Machine-learning estimates for real and hypothetical materials (not simulated directly)

[ML-r2SCAN meta-GGA] Ca3Cu2Ag4 (C2/m): plasma frequency = 5.17 eV
[ML-r²SCAN+rVV10] S0.45Se0.33Si0.22 glass (remark: a learned potential made the glass): Young's modulus = 10.9 GPa
[ML-r2SCAN meta-GGA] Be35Sn(CN2)36 (I-42m), (103)-oriented surface: ionization energy = 5.68 eV
[ML-r2SCAN meta-GGA] Na10Sc5Co2Cu3O20 (P21/c): hole mass = 5.6 m_e
[ML-GGA-PBEsol] Rh4Zn3Ga (Im-3m): phonon-limited resistivity at 300 K = 4.45 μΩ cm
[ML-r²SCAN+U] GaCrO3 (C2/m) (remark: without LO-TO splitting): highest zone-center phonon frequency = 755 cm-1
[an ML model of a learned potential] amorphous Ge82Y18 oxynitride with 40% N: density = 4.31 g/cm³
[ML-r²SCAN+U and HSE06] YMo3(BSe3)4 (R3): static dielectric constant = 10.4